Estimates, from a fitted model

Columns: ML-estimated T_m [K]; ML-estimated formation enthalpy [eV per atom]; ML-estimated bulk modulus [gigapascals]; ML-estimated Debye temperature [kelvin]
P4/mmm HgCo: 1058 0.19 109 203
LaAuIn2: 1337 -0.62 72 209
KSmCdSe3: 1325 -1.5 28.6 184
SnCu8O6: 1317 -0.79 95 252
Fdd2 Tm2Zr3: 1545 -0.11 68 226
SiSeTe: 824 -0.36 15.6 146
RbNi: 673 0.17 13.4 121
Cs2SBr6: 811 -1.0 13.5 124